Predictions of a model fitted to DFT for possibly hypothetical materials (not simulated directly)

Formula, Symmetry, Functional, Remark, Result
RuB2 on Ge(001), -, ML-r2SCAN meta-GGA, -, interfacial energy 1.4 J m⁻²
Al0.25Ga0.75N/ZnO on ZnO(0001), -, ML-HSE06 + SOC, this method failed a lab check, conduction band step from Al₀.₂₅Ga₀.₇₅N to ZnO -0.6 eV
TlZnSb, Pnma, an ML model of an optimally tuned hybrid with spin-orbit coupling, -, estimated VBM–CBM gap 0.2 eV
amorphous SiO₂/HfO₂ stack with an oxide layer whose cations are 50% cerium and 50% germanium, -, ML-r2SCAN meta-GGA, a learned potential made the glass; this method failed a lab check; the HfO2 is largely crystalline, Vth shift -0.40 V